# Predictions of a model fitted to DFT for possibly hypothetical materials (not calculations)

crystal & theory & remark & W$_{sep}$ [J/m^2] \\
\hline
InGaSb$_{2}$(100) [zincblende (110)]/CdO(100) junction & ML-r2SCAN+rVV10 & this method failed a lab check & 0.68 \\
anti-rutile-structured Ti$_{2}$N(111)–Ru(0001) interface & ML-r2SCAN+rVV10 & this method failed a lab check & 4.12 \\